β-In0.5Al1.5O3/β-Al0.25In0.25Ga1.5O3 (substrate: β-Ga2O3(010)) by an ML model of a dielectric-dependent hybrid with spin–orbit coupling (remark: this method failed a lab check) → conduction-band offset (β-Al0.25In0.25Ga1.5O3 minus β-Al1.5In0.5O3) -0.82 eV
Ca0.5Ba0.5SnO3/LaIn0.25Sc0.75O3 (substrate: AgNbO3(001)) by an ML model of a dielectric-dependent hybrid with spin–orbit coupling (remark: this method failed a lab check) → conduction-band offset (LaSc0.75In0.25O3 minus Ba0.5Ca0.5SnO3) 2.99 eV
β-Ga2O3/β-Al0.75In0.5Ga0.75O3 (substrate: β-Al0.75Ga1.25O3(001)) by an ML model of a dielectric-dependent hybrid with spin–orbit coupling (remark: this method failed a lab check) → conduction-band offset (β-Al0.75In0.5Ga0.75O3 minus β-Ga2O3) -0.02 eV
β-Al0.5In0.5GaO3/β-Al0.25Ga1.75O3 on β-In0.25Ga1.75O3(001) by an ML model of a dielectric-dependent hybrid with spin–orbit coupling (remark: this method failed a lab check) → conduction-band offset (β-Al0.25Ga1.75O3 minus β-Al0.5In0.5GaO3) 0.11 eV
Y0.5La0.5GaO3/LaSc0.75Al0.25O3 (substrate: SrTiO3(001)) by an ML model of a dielectric-dependent hybrid with spin–orbit coupling (remark: this method failed a lab check) → conduction-band offset (LaAl0.25Sc0.75O3 minus La0.5Y0.5GaO3) 0.52 eV
K0.5Na0.5Ta0.5Nb0.5O3/Na0.5K0.5NbO3 (substrate: PbHf0.75Ti0.25O3(001)) by an ML model of a dielectric-dependent hybrid with spin–orbit coupling (remark: this method failed a lab check) → conduction-band offset (K0.5Na0.5NbO3 minus K0.5Na0.5Ta0.5Nb0.5O3) -0.35 eV
SrGeO3/AgSbO3 (substrate: Sr0.5Pb0.5TiO3(001)) by an ML model of a dielectric-dependent hybrid with spin–orbit coupling (remark: this method failed a lab check) → conduction-band offset (AgSbO3 minus SrGeO3) -0.75 eV
CaHfO3/PbHf0.25Ti0.75O3 on Ca0.5Pb0.5HfO3(001) by an ML model of a dielectric-dependent hybrid with spin–orbit coupling (remark: this method failed a lab check) → conduction-band offset (PbHf0.25Ti0.75O3 minus CaHfO3) -2.78 eV
SrTiO3/Pb0.5Sr0.5TiO3 (substrate: NaNbO3(001)) by an ML model of a dielectric-dependent hybrid with spin–orbit coupling (remark: this method failed a lab check) → conduction-band offset (Sr0.5Pb0.5TiO3 minus SrTiO3) -0.04 eV
β-Ga2O3/β-Al0.25In0.5Ga1.25O3 (substrate: β-AlGaO3(010)) by an ML model of a dielectric-dependent hybrid with spin–orbit coupling (remark: this method failed a lab check) → conduction-band offset (β-Al0.25In0.5Ga1.25O3 minus β-Ga2O3) -0.39 eV
Sr0.5Ca0.5Hf0.75Sn0.25O3/Pb0.5Sr0.5TiO3 (substrate: SrTiO3(001)) by an ML model of a dielectric-dependent hybrid with spin–orbit coupling (remark: this method failed a lab check) → conduction-band offset (Sr0.5Pb0.5TiO3 minus Sr0.5Ca0.5Hf0.75Sn0.25O3) -2.59 eV
Ba0.5Sr0.5HfO3/SrHf0.75Ti0.25O3 on Sr0.5Pb0.5Hf0.5Sn0.5O3(001) by an ML model of a dielectric-dependent hybrid with spin–orbit coupling (remark: this method failed a lab check) → conduction-band offset (SrHf0.75Ti0.25O3 minus Ba0.5Sr0.5HfO3) -1.02 eV
SrHf0.5Ge0.5O3/K0.5Ag0.5Ta0.5Nb0.5O3 on Sr0.5Ca0.5ZrO3(001) by an ML model of a dielectric-dependent hybrid with spin–orbit coupling (remark: this method failed a lab check) → conduction-band offset (K0.5Ag0.5Ta0.5Nb0.5O3 minus SrHf0.5Ge0.5O3) -3.05 eV
K0.5Ag0.5NbO3/Ba0.5Sr0.5Sn0.5Ti0.5O3 on SrTiO3(001) by an ML model of a dielectric-dependent hybrid with spin–orbit coupling (remark: this method failed a lab check) → conduction-band offset (Ba0.5Sr0.5Sn0.5Ti0.5O3 minus K0.5Ag0.5NbO3) 1.92 eV
SrZrO3/BaHf0.25Ti0.75O3 on BaTiO3(001) by an ML model of a dielectric-dependent hybrid with spin–orbit coupling (remark: this method failed a lab check) → conduction-band offset (BaHf0.25Ti0.75O3 minus SrZrO3) -1.92 eV
β-Al0.5In0.25Ga1.25O3/β-In0.5Al1.5O3 (substrate: β-Ga2O3(001)) by an ML model of a dielectric-dependent hybrid with spin–orbit coupling (remark: this method failed a lab check) → conduction-band offset (β-Al1.5In0.5O3 minus β-Al0.5In0.25Ga1.25O3) 0.60 eV
PbTi0.75Hf0.25O3/Bi0.5Y0.5GaO3 (substrate: NdGaO3(001)) by an ML model of a dielectric-dependent hybrid with spin–orbit coupling (remark: this method failed a lab check) → conduction-band offset (Y0.5Bi0.5GaO3 minus PbHf0.25Ti0.75O3) 1.72 eV
LaInO3/PbSnO3 (substrate: LaScO3(001)) by an ML model of a dielectric-dependent hybrid with spin–orbit coupling (remark: this method failed a lab check) → conduction-band offset (PbSnO3 minus LaInO3) -1.46 eV
PbHfO3/NaSbO3 (substrate: La0.5Bi0.5Al0.25Sc0.75O3(001)) by an ML model of a dielectric-dependent hybrid with spin–orbit coupling (remark: this method failed a lab check) → conduction-band offset (NaSbO3 minus PbHfO3) -1.74 eV
β-In0.5Ga1.5O3/β-Ga2O3 on β-Al1.5In0.25Ga0.25O3(001) by an ML model of a dielectric-dependent hybrid with spin–orbit coupling (remark: this method failed a lab check) → conduction-band offset (β-Ga2O3 minus β-In0.5Ga1.5O3) 0.40 eV
SrHf0.5Zr0.5O3/SrSnO3 (substrate: YInO3(001)) by an ML model of a dielectric-dependent hybrid with spin–orbit coupling (remark: this method failed a lab check) → conduction-band offset (SrSnO3 minus SrZr0.5Hf0.5O3) -1.93 eV
Sr0.5Ba0.5TiO3/LaSc0.75Al0.25O3 (substrate: CaZrO3(001)) by an ML model of a dielectric-dependent hybrid with spin–orbit coupling (remark: this method failed a lab check) → conduction-band offset (LaAl0.25Sc0.75O3 minus Ba0.5Sr0.5TiO3) 2.74 eV
PbSn0.75Zr0.25O3/LaScO3 (substrate: SrTiO3(001)) by an ML model of a dielectric-dependent hybrid with spin–orbit coupling (remark: this method failed a lab check) → conduction-band offset (LaScO3 minus PbZr0.25Sn0.75O3) 2.31 eV
Sr0.5Ca0.5TiO3/AgNbO3 on PbGeO3(001) by an ML model of a dielectric-dependent hybrid with spin–orbit coupling (remark: this method failed a lab check) → conduction-band offset (AgNbO3 minus Sr0.5Ca0.5TiO3) -0.76 eV